# Predictions of a model fitted to DFT for known or invented materials (not calculations)

ML-r2SCAN+rVV10 run on thallium tetrachlorozincate (Tl2ZnCl4) (#11) finished: heat of formation with spin-orbit effects included = -1.28 eV atom⁻¹
ML-r2SCAN run on Nb8RhRu7Si8 (#46) finished: heat of formation with spin-orbit effects included = -0.68 eV atom⁻¹
ML-r2SCAN+rVV10 run on BiEr4S3 (#221) finished: heat of formation with spin-orbit effects included = -1.90 eV atom⁻¹
ML-r2SCAN run on MgNa5P4Ta (#9) finished: heat of formation with spin-orbit effects included = -0.67 eV atom⁻¹
ML-r2SCAN+rVV10 run on C10H13Cl3N4Ni (#9) finished: heat of formation with spin-orbit effects included = -0.21 eV atom⁻¹
ML-r2SCAN run on GeO6V2 (#12) finished: heat of formation with spin-orbit effects included = -2.25 eV atom⁻¹
ML-r2SCAN run on Mg8Al8V4Pt (C2/m) finished: heat of formation with spin-orbit effects included = -0.17 eV atom⁻¹
ML-r2SCAN+rVV10 run on BaLiSeTe2Y (#63) finished: heat of formation with spin-orbit effects included = -1.85 eV atom⁻¹
ML-r2SCAN run on Cu2HgS4Sn (#31) finished: heat of formation with spin-orbit effects included = -0.38 eV atom⁻¹
ML-r2SCAN run on Cu4GaNa2Pt4Sn (#216) finished: heat of formation with spin-orbit effects included = -0.25 eV atom⁻¹
ML-r2SCAN run on GeTaTi6 (#123) finished: heat of formation with spin-orbit effects included = -0.15 eV atom⁻¹
ML-r2SCAN run on CaCuPtSb2 (#119) finished: heat of formation with spin-orbit effects included = -0.54 eV atom⁻¹